Surrogate-model predictions

compound & case & functional & remark & result \\
\hline
zinc-blende ZnS & nearest-neighbour configuration of Li occupying one Zn site and an extra C atom between lattice sites & ML-estimated HSE06 & shallow levels aren't counted & ε(0/-1) referenced to the valence band edge 1.69 eV \\
wurtzite AlN & Sn on Al's site next to W on Al's site & ML-predicted HSE06 & shallow levels aren't counted & position of the +4/+3 level above the VBM 0.96 eV \\